Machine-learning estimates, not calculations

* alpha-Al2O3 (R-3c), Ba on the Al sublattice directly beside Zr on the Al sublattice: ML-predicted HSE06 binding energy (attraction positive) for Ba_Al(-1) + Zr_Al(-1) → Ba_Al–Zr_Al(-2) 0.14 eV
* 4H-SiC (P63mc), O substituting for C directly beside a single In atom replacing C: surrogate HSE06 binding energy of the neutral pair 2.25 eV
* monoclinic ZrO2 (P21/c), extra, interstitial H atom beside a Cl_i interstitial: ML-HSE06 binding energy (positive if they attract) (Cl_i(-1) + H_i(+1) → Cl_i–H_i(0)) 0.77 eV
* monoclinic HfO2, complex of the Zr-on-Hf substitution and the Cd-on-Hf substitution at nearest-neighbour separation: surrogate HSE06 E_B (neutral) 0.07 eV
* diamond cubic Si (Fd-3m), Sb on Si's site next to interstitial Mn: ML-estimated HSE06 binding energy (attraction positive) for Sb_Si(+1) + Mn_i(0) → Sb_Si–Mn_i(+1) 0.07 eV
* bixbyite In2O3 (Ia-3), Zr-on-In substitution paired with the S-on-O substitution at nearest-neighbour distance: ML-predicted HSE06 complex binding energy for total charge +5 -1.31 eV
* diamond-cubic Ge, interstitial Fe atom and substitutional P on the Ge site side by side: ML-HSE06 binding energy of the pair in charge state +2 -0.27 eV
* zinc-blende GaAs, complex of Li at an interstitial site and La at a site normally held by Ga at nearest-neighbour separation: ML-HSE06 binding energy associated with La_Ga(0) + Li_i(+1) → La_Ga–Li_i(+1) 0.16 eV